Estimates from a network trained on simulations for real and hypothetical materials

| compound | space group | functional | optical absorption edge at 1 μm⁻¹ (direct transitions only) [eV] |
|---|---|---|---|
| potassium mercury tantalum selenide (KHgTaSe₄) | P2₁/m | ML-r2SCAN+rVV10 shifted to the HSE06 gap | 2.47 |
| UNb₂OS₆I₆ | P1̄ | ML-r2SCAN+rVV10 shifted to the HSE06 gap | 2.29 |
| copper magnesium selenide (Cu₂MgSe₂) | P3̄m1 | ML-r2SCAN shifted to the HSE06 gap | 1.47 |
| RbSr4Sb3O12 | C2/c | ML-r2SCAN shifted to the HSE06 gap | 4.56 |
| radium magnesium aluminum oxide (RaMg₂Al₆O₁₂) | P6̄ | ML-r2SCAN shifted to the HSE06 gap | 6.53 |
| Na-Th-Sn compound Na₁₀ThSn₁₂ | I4̄3m | ML-r2SCAN shifted to the HSE06 gap | 1.18 |
| barium lanthanum silver sulfide (Ba₂LaAg₅S₆) | C2/m | ML-r2SCAN shifted to the HSE06 gap | 2.69 |
| RbH₂SI | Pmma | ML-r2SCAN+rVV10 shifted to the HSE06 gap | 4.95 |
| PuCr3Os2F18 | P-1 | ML-r2SCAN+U shifted to the HSE06 gap | 1.98 |
| Ba₂Zn₂InReO₈ | P3m1 | ML-r2SCAN shifted to the HSE06 gap | 1.71 |
| RbVO(SeO₄)₂ | P2₁2₁2₁ | ML-r2SCAN shifted to the HSE06 gap | 3.65 |
| Lu₂V₂Si₃O₁₂ | I4₁/acd | ML-r2SCAN+U shifted to the HSE06 gap | 3.52 |